Surrogate-model predictions

Task: estimate the ML-r2SCAN+rVV10 result for the Cmce Ga(111)/Pmn2_1 WTe2(001) interface.
Answer: work of interfacial separation 0.6 J m⁻²